Estimated by a model fitted to DFT

According to surrogate r2SCAN+rVV10, the tetragonal TiAl3(112)/cubic LaRh2(110) interface has an interface separation energy of 3.5 J/m^2.
At the surrogate r2SCAN+rVV10 level, P63/mmc Ru(10-11) on P-31m CdAs2O6(10-10) (remark: this method failed a lab check: work of separation) shows an interface separation energy of 3 J/m^2.
At the surrogate r2SCAN+rVV10 level, the fcc Cu(100)/FeSi-type PdGa(100) interface shows an interface separation energy of 2.8 J/m^2.
At the surrogate r2SCAN+rVV10 level, the cubic Ni3Ge(100)/tetragonal Hf3Si2(100) interface shows an interface separation energy of 5.2 J/m^2.
At the surrogate r2SCAN+rVV10 level, the rhombohedral SrZrN2(10-14)/tetragonal BaAu2O4(110) interface shows an interface separation energy of 2 J/m^2.
At the surrogate r2SCAN+rVV10 level, the hexagonal NbB2(10-11)/cubic Ti2C(110) interface shows an interface separation energy of 4.2 J/m^2.
At the surrogate r2SCAN+rVV10 level, the hexagonal Nb2GaC(0001)/cubic SrF2(110) interface (remark: this method failed a lab check: work of separation) shows an interface separation energy of 0.6 J/m^2.
According to surrogate r2SCAN+rVV10, the tetragonal TiGa3(001)/rhombohedral NaHF2(01-12) interface (remark: this method failed a lab check: work of separation) has an interface separation energy of 0.6 J/m^2.
According to surrogate r2SCAN+rVV10, R-3c Ga2O3(01-12) on Fd-3m C(110) has an interface separation energy of 2.3 J/m^2.
At the surrogate r2SCAN+rVV10 level, the orthorhombic SrSi6N8(100)/rhombohedral KErTe2(10-14) interface shows an interface separation energy of 1.2 J/m^2.
At the surrogate r2SCAN+rVV10 level, the hexagonal Dy(0001)/cubic Sc3InN(100) interface shows an interface separation energy of 2.2 J/m^2.
At the surrogate r2SCAN+rVV10 level, F-43m BN(110) on Pmn21 Cu3AsS4(010) shows an interface separation energy of 0.4 J/m^2.
At the surrogate r2SCAN+rVV10 level, the cubic KZnF3(100)/orthorhombic Ca2Si(001) interface shows an interface separation energy of 1.8 J/m^2.
At the surrogate r2SCAN+rVV10 level, Fm-3m Cu(111) on I-42d CuAlS2(110) (remark: this method failed a lab check: work of separation) shows an interface separation energy of 1.2 J/m^2.
According to surrogate r2SCAN+rVV10, I4/mcm Ni2B(101) on P4/mbm V3B2(110) has an interface separation energy of 5.2 J/m^2.
According to surrogate r2SCAN+rVV10, Pmc21 ScAlN2(110) [wurtzite (10-10)] on Pna21 MgSiN2(100) has an interface separation energy of 4.1 J/m^2.
According to surrogate r2SCAN+rVV10, the fcc Cu(111)/tetragonal Ta2Ni(110) interface has an interface separation energy of 4.6 J/m^2.
At the surrogate r2SCAN+rVV10 level, the cubic CoAl(100)/orthorhombic V3B4(110) interface shows an interface separation energy of 5.3 J/m^2.
According to surrogate r2SCAN+rVV10, the cubic Ir(111)/orthorhombic RuGa2(001) interface (remark: this method failed a lab check: work of separation) has an interface separation energy of 4.8 J/m^2.
At the surrogate r2SCAN+rVV10 level, the rhombohedral B13C2(0001)/cubic Pd3Sn(100) interface shows an interface separation energy of 3.9 J/m^2.
According to surrogate r2SCAN+rVV10, 6H SiC(10-10) on Fm-3m LiI(100) has an interface separation energy of 0.7 J/m^2.
According to surrogate r2SCAN+rVV10, the cubic ScS(100)/scheelite-type SrZnF4(001) interface (remark: this method failed a lab check: work of separation) has an interface separation energy of 1.2 J/m^2.
At the surrogate r2SCAN+rVV10 level, the tetragonal Nb5Te4(100)/cubic CoSi(110) interface shows an interface separation energy of 0.9 J/m^2.
At the surrogate r2SCAN+rVV10 level, the tetragonal YSi2(101)/tetragonal Co2B(101) interface shows an interface separation energy of 4.3 J/m^2.